Surrogate-model predictions

Within estimated r2SCAN, diffusion of interstitial P in ordered zinc-blende SiGe [#216] (q = +3) is found to have a migration barrier of 1.1 eV.
Diffusion of interstitial Ga in α-quartz silica [#154] (q = +1) was studied in estimated r2SCAN, where its migration barrier equals 0.37 eV.
Diffusion of interstitial vanadium in rhombohedral lithium tantalate [#161] (q = +3) was studied in ML-HSE06, where its migration barrier equals 2.21 eV.
Diffusion of interstitial Br in zinc-blende boron nitride [#216] (q = +3) was studied in ML-predicted r2SCAN, where its migration barrier equals 3.52 eV.